{"compound": "La2Ni4CuSn3", "space_group": "Cmmm", "method": "ML-DFT-r2SCAN", "reflectance (λ = 450 nm) [%]": 42.1}
{"compound": "Ta7Si", "space_group": "P4/mbm, no. 127", "method": "ML-DFT-r2SCAN", "reflectance (λ = 450 nm) [%]": 50.9}
{"compound": "Ni5V", "space_group": "P4/mmm, no. 123", "method": "ML-DFT-r2SCAN", "reflectance (λ = 450 nm) [%]": 65.4}
{"compound": "Sc2CuGa", "space_group": "P4/mmm, no. 123", "method": "ML-DFT-r2SCAN", "reflectance (λ = 450 nm) [%]": 45.1}
{"compound": "Ti2Rh3Al", "space_group": "P-3m1, no. 164", "method": "ML-DFT-r2SCAN", "reflectance (λ = 450 nm) [%]": 48.0}
{"compound": "Mg6Pb2ON", "space_group": "Fm-3m", "method": "ML-DFT-r2SCAN", "reflectance (λ = 450 nm) [%]": 47.1}
{"compound": "Gd2ScGe2", "space_group": "P4/mbm, no. 127", "method": "ML-DFT-r2SCAN", "reflectance (λ = 450 nm) [%]": 43.9}
{"compound": "GaLa5", "space_group": "P-1", "method": "ML-DFT-r2SCAN", "reflectance (λ = 450 nm) [%]": 68.3}
{"compound": "Sc2Ga4SnTe10", "space_group": "P-3m1, no. 164", "method": "ML-r2SCAN+rVV10", "reflectance (λ = 450 nm) [%]": 38.7}
{"compound": "BaYPtSi", "space_group": "R3m, no. 160", "method": "ML-r2SCAN+rVV10", "reflectance (λ = 450 nm) [%]": 35.9}
{"compound": "V2Pd3Pt", "space_group": "Pmm2, no. 25", "method": "ML-DFT-r2SCAN", "reflectance (λ = 450 nm) [%]": 61.9}
{"compound": "RbAmS2", "space_group": "P-421m, no. 113", "method": "ML-r2SCAN+rVV10", "reflectance (λ = 450 nm) [%]": 16.0}
{"compound": "Mg2Zn2GeSi", "space_group": "P-6m2", "method": "ML-DFT-r2SCAN", "reflectance (λ = 450 nm) [%]": 65.3}
{"compound": "Mn2Pd", "space_group": "P-62m, no. 189", "method": "ML-DFT-r2SCAN", "reflectance (λ = 450 nm) [%]": 50.8}
{"compound": "Ca2Au2Ga3", "space_group": "C2/m, no. 12", "method": "ML-DFT-r2SCAN", "reflectance (λ = 450 nm) [%]": 58.7}
{"compound": "YZrI4Zn2", "space_group": "P4/mmm, no. 123", "method": "ML-DFT-r2SCAN", "reflectance (λ = 450 nm) [%]": 25.7}